Estimates, from a fitted model

# ML-estimated formation enthalpy [eV per atom]; ML-estimated average atomic volume [Å³ per atom]
PuZn5 (P6/mmm, no. 191) | -0.28 17.49
ZnPuO3 | -2.78 12.38
GeU3 (I4/mcm, no. 140) | -0.25 21.0
Cl30Cs10Os3Th2 | -1.87 31.1
NiU | -0.20 17.63
O3U2 (P-3m1, no. 164) | -3.38 14.83
Ge2Th | -0.62 22.9
Br7Pa3 | -1.61 30.3